Estimates, from a fitted model

# ML-estimated bandgap [eV]; ML-estimated volume per atom [Å³]
potassium yttrium silver sulfide (KY2AgS4) is 2.48 23.7
In2Se1.1Te2.9Zn is 1.51 31.1
Sr2NbBiS0.25O5.75 is 2.57 15.20
LiH2Cl3O9 is 7.85 12.46
Cu2RbGaS4 is 2.02 21.8
Ba2SrP2O8 is 7.04 14.16
CdAg2GeSe4 is 1.42 25.8
rubidium silver chloride (RbAgCl2) (space group Cmcm, No. 63) is 4.10 27.6
NaNbSi0.9Ge0.1O5 is 4.05 12.22
ZrAlAgSe4 is 1.43 24.1
indium gallium nitride (In0.11Ga0.89N) is 2.89 11.89
cesium barium lanthanum telluride (CsBaLaTe3) is 2.48 43.3
copper niobium cadmium oxide (Cu0.6Nb2Cd2.4O8) is 2.87 12.26
KScS2O6 is 5.55 15.11
WK3BrO4 is 4.90 21.6
KBa7Si3O12H3 is 5.29 16.36
Te0.61Se0.39 is 0.84 30.2
Mn3WCl2O5 is 3.02 15.98
As1.2Cd3N0.8 is 0.16 20.4
cobalt zirconium vanadium oxide (CoZrVO6) is 1.70 11.40
Ge0.04TePb0.96 is 0.30 33.0
CoZnS3O8 is 3.74 12.90
Mn4As2Br3 is 2.16 23.5
barium gallium telluride (Ba2Ga2Te5) is 1.15 34.6
chromium gallium sulfide (Cr1.5Ga0.5S3) is 1.17 17.69
La7S6Cl9 is 3.70 25.1
Cd9Hf3Sn2Se19 (space group C2/c) is 1.47 26.0
Co3La2K2As2O4 is 0.58 17.90
KZr1.7C0.3BiO6 is 3.48 14.28
Pb0.4Ca0.3Sr0.3Mo0.75W0.25O4 (space group I41/a, No. 88) is 3.64 14.18
In0.7B0.3GeTe3 is 0.92 30.3
NiK2P2O7 is 4.74 14.17